{"compound": "amorphous Zr45Si22Al20Cu13 oxide", "method": "ML-r2SCAN+rVV10", "remark": "a learned potential made the glass", "mass density [g/cm^3]": 4.33}
{"compound": "amorphous Ta–Hf–Si–O (13.4 at.% Ta, 9 at.% Hf, 8.7 at.% Si and 68.9 at.% O)", "method": "ML-r2SCAN with HSE06's shift", "remark": "a learned potential made the glass; this method failed a lab check", "estimated optical gap E_opt from Tauc extrapolation [eV]": 5.01}
{"compound": "Ta2InF12", "space_group": "P-1", "method": "ML-r2SCAN+U+rVV10", "remark": "without LO-TO splitting", "highest-frequency Γ mode without LO–TO splitting [1/cm]": 719}
{"compound": "Ho3Hf4Ge2B6Ir6N3", "space_group": "I4/mmm", "method": "ML-r²SCAN", "resistivity ρ at 300 K [uOhm cm]": 45.0}
{"compound": "Si (111) covered by CrSi, with Sr segregated at the interface", "method": "ML-r2SCAN with HSE06 band edges", "remark": "this method failed a lab check", "Schottky barrier height for electrons [eV]": 0.31}
{"compound": "Cd2SnGeS6", "space_group": "R3c", "method": "ML-r²SCAN", "formation energy [eV/atom]": -0.51}
{"compound": "Co4CSn6", "space_group": "I-42m", "method": "ML-r²SCAN", "ħω_p [eV]": 2.60}
{"compound": "Cs2TeO3", "space_group": "P-3", "method": "ML-HSE", "optical permittivity ε_opt": 2.77}